compound  symmetry  method  remark  maximum zone-center phonon frequency (no LO-TO splitting) [cm⁻¹]
ZnCu7Ru16O32  Ibam  ML-HSE06  without LO-TO splitting  706
GeNb2Mo2S8  Cmce, no. 64  ML-r²SCAN+rVV10  without LO-TO splitting  450